Rough figures, taken from calculations and perturbed at random

Q: What does approximate HSE give for carbon replacing oxygen next to germanium replacing zirconium in m-ZrO2?
A: The transition level above valence band (+4/+2) is 2.69 eV.

Q: What does approximate HSE give for sulfur replacing carbon next to sulfur replacing carbon in 4H-SiC?
A: The transition level above valence band (+1/0) is 2.61 eV.

Task: estimate the approximate HSE result for carbon replacing oxygen next to tungsten replacing indium in bixbyite In2O3 (remark: a level of C_O–W_In may be missing).
Answer: transition level above valence band (+3/+1) 1.87 eV

Task: estimate the approximate HSE result for a vacant nitrogen site next to an interstitial hydrogen atom in wurtzite AlN (remark: at or just beyond a band edge in HSE06).
Answer: transition level above valence band (-2/-3) 5.58 eV

Q: What does approximate HSE give for C on O's site next to N on O's site in monoclinic HfO2 in P21/c (remark: C_O–N_O(+7) may not be converged; the host may rearrange around C_O–N_O(+5); a level of C_O–N_O may be missing)?
A: The transition level above valence band (+7/+5) is -0.22 eV.

Task: estimate the approximate HSE result for tantalum replacing hafnium next to the oxygen self-interstitial in ordered Hf0.5Zr0.5O2 in No. 7 (an ordered alloy) (remark: the host may rearrange around Ta_Hf–O_i(-3)).
Answer: transition level above valence band (-2/-3) 4.81 eV

Q: What does approximate HSE give for nitrogen replacing oxygen next to a vacant zinc site in Ga1 In1 O4 Zn1 in No. 10 (an ordered alloy) (remark: the host may rearrange around N_O–v_Zn(+1); N_O–v_Zn can rearrange into a lower defect)?
A: The transition level above valence band (+1/-2) is 2.42 eV.

Q: What does approximate HSE give for silicon replacing germanium next to a vacant germanium site in α-quartz GeO2 (remark: Si_Ge–v_Ge(0) has rearranged away from the named sites; the host may rearrange around Si_Ge–v_Ge(0); the host may rearrange around Si_Ge–v_Ge(-2); Si_Ge–v_Ge can rearrange into a lower defect)?
A: The transition level above valence band (0/-2) is 4.1 eV.